These calculated values have been blurred a little, so none is exact

Within approximate HSE06, N on the O site paired with Si at an Al site in theta-Al2O3 (C2/m) is found to have a binding energy for E_F pinned at mid-gap of 1.26 eV.